1. Sr6CaTi(BO3)6 (space group #148): ML-r2SCAN shear modulus G 44 GPa
2. a-Hf0.66Ta0.23Al0.11O2.06: ML-r2SCAN+rVV10 (remark: a learned potential made the glass) E-modulus 138 GPa